# Approximate values from a learned model for possibly hypothetical materials

ML-hybrid DFT (HSE06) gives Te on Mg's site in CdMgTe2 [P3m1] (remark: further charges may be stable) a trap level E$_t$ − E$_v$ (+1/0) of 0.6 eV.
ML-DFT (r2SCAN) gives Ru2Si on InAlP2(001) an interfacial energy γ of 0.7 J/m^2.
ML-DFT (r2SCAN) gives ZnAg$_2$GeS$_4$ [Pc] (temp. 300 K) a monoisotopic lattice thermal conductivity of 0.6 W/m-K.
ML-DFT (r2SCAN) gives Ga$_6$Zn$_9$Sc$_2$Hf$_3$ [P4/m] a plasma energy ħω_p of 4.0 eV.
ML-r2SCAN with HSE06 band edges predicts that La vacancy in La2Ta3O8P2 [Pnnm] (in the growth that favours it most) (remark: further charges may be stable) has a defect formation energy at mid-gap of 1.0 eV.
ML-DFT (r2SCAN) gives AgSc$_3$ [Pm$\bar{3}$m] (remark: without LO-TO splitting) a maximum zone-center phonon frequency (no LO-TO splitting) of 211 cm-1.
ML-DFT (r2SCAN) gives Ge$_4$TeS$_3$ [P$\bar{1}$] an α$_V$/3 at 300 K of 14 ×10⁻⁶ K⁻¹.
ML-r2SCAN+rVV10 with HSE06 band edges predicts that a vacancy on the sulfur sublattice in SrS [Fm$\bar{3}$m] (remark: further charges may be stable) has a trap level E$_t$ − E$_v$ (+1/0) of 2.9 eV.